Estimates, from a fitted model

For each compound: ML-estimated Debye temperature [K]; ML-estimated formation enthalpy [eV/atom]
Ge₃NiY₂ is 340 -0.83
Imma Al₁₅K is 420 -0.04
Cmcm LaIrGa2 is 220 -0.78
Fm-3m GaHfPd₂ is 190 -0.80
Mn₀.₉Fe₀.₁CoGe is 380 -0.25
Cl₃In is 170 -1.40
As₂GeMg is 300 -0.34
Na₂Sb₄Sr is 180 -0.51
CrEuSb₃ is 190 -0.54
SiTa is 410 -0.51
As₂Ni₃O₂Sr₂ is 280 -1.35
CdFe₂S₄ is 260 -0.60
Zn₀.₇₄Hg₀.₂₆Se is 230 -0.68
Cu₅K₂O₆ is 300 -1.03
Fe₆Pt₇ is 310 -0.22
Fd-3m CHf₆W₆ is 280 -0.23
As₂Ga₂Sr is 290 -0.76
SmSbSe is 240 -1.54
Nb₁.₇Fe₁.₃ is 400 -0.08
Cu3NiRu4O12 is 450 -1.06
ClLu₅O₁₁Pr is 370 -3.42
Si2Mo3C is 470 -0.30
FeMo₄Sc₉ is 290 -0.11
TiY is 280 -0.04
Hf₂O₇Sm₂ is 460 -3.84
LaAl2Ir3 is 350 -0.86
P-1 Cu₃LaO₉ is 370 -1.03
O₈V₂Zr₄ is 520 -3.21
C₃Ti₂ is 840 -0.57
As₂CuFe₂O₂Sr₂ is 270 -1.39
COTa₂ is 400 -1.38
IrO₆Sr₂Yb is 360 -2.57